To the reader: each result here is what a machine-learned model estimates the named functional would give, not a calculation or measurement. Some random noise has been added.

When silicon-site platinum paired with an interstitial hydrogen atom (Pt_Si–H_i) in zinc-blende Si0.5Ge0.5 (ordered alloy) is treated with surrogate hybrid DFT (HSE06), the pairing energy for neutral pair from neutral constituents (isolated defects minus complex) is 2.1 eV.
The value we adopt for the surrogate hybrid DFT (HSE06) complex binding energy for neutral defects (positive if bound) of a pair made of a Fe dopant on a Si site and a Fe dopant on a Ge site in zinc-blende SiGe (F-43m, ordered alloy) is 1.18 eV.
Next is As on Si's site next to La on Si's site in zinc-blende SiGe (F-43m, an ordered alloy), where surrogate hybrid DFT (HSE06) puts the pairing energy (neutral defects, positive = bound) at 1.6 eV.
The Eb (neutral defects, positive = bound) that surrogate hybrid DFT (HSE06) assigns to the aluminum–niobium complex (Al_Ge–Nb_i) in Ge is about 1.40 eV.
In this work, the capture energy (drop in energy on adding one neutral interstitial to the neutral cluster) for the iron interstitial added to a cluster of one Mg substituted next to a vacancy in diamond-cubic Ge at the surrogate hybrid DFT (HSE06) level is 2.3 eV.
The predicted binding energy (positive if they attract) (between neutral defects) for Fe on Si's site next to H on Ge's site in zinc-blende SiGe (F-43m, an ordered alloy), using surrogate hybrid DFT (HSE06), is about 1.5 eV.
For the interstitial-to-cluster binding energy for the defect in diamond cubic Si (Fd3̄m, cubic) made by adding the Ru_i defect to a vacancy whose nearest neighbours include two In (remark: all defects neutral), the surrogate hybrid DFT (HSE06) value is about 2.6 eV.
For a nickel–hydrogen defect pair (Ni$_{\mathrm{Si}}$–H$_{\mathrm{i}}$) in diamond cubic Si (Fd-3m), surrogate hybrid DFT (HSE06) gives the association energy (neutral defects, positive if bound) as 2.0 eV.
